Values estimated by a neural network for real and hypothetical materials

Ca2S2Se2Sn in P2_1/m by ML-r²SCAN+rVV10 → effective mass of holes 0.7 m_0
MgNa2S4Si in I-4m2 by ML-DFT (r2SCAN) → effective mass of holes 1.4 m_0
Ca3Cl8K2 in C2/m by ML-r²SCAN+rVV10 → effective mass of holes 8 m_0
Al2GeO6Sr in C2/c by ML-DFT (r2SCAN) → effective mass of holes 3.2 m_0
Cl18In2K8Pb3Ra in C2/m by ML-r²SCAN+rVV10 → effective mass of holes 3.1 m_0
BiCs2Cu2S6Te4 in P2_1 by ML-r²SCAN+rVV10 → effective mass of holes 3 m_0
Be2GeO10RuSi2 in P-1 by ML-DFT (r2SCAN) → effective mass of holes 7 m_0
CaCu2O8V2 in I-42d by ML-DFT (r2SCAN) → effective mass of holes 13 m_0
Tl2AgInF6 in Fm-3m by ML-DFT (r2SCAN) → effective mass of holes 2.9 m_0
BiO3Y in P2_1/c by ML-DFT (r2SCAN) → effective mass of holes 2.6 m_0
BaH3InSiSn in I4/m by ML-r²SCAN+rVV10 → effective mass of holes 0.4 m_0
As3BaS9Sr2 in P2/m by ML-r²SCAN+rVV10 → effective mass of holes 2.4 m_0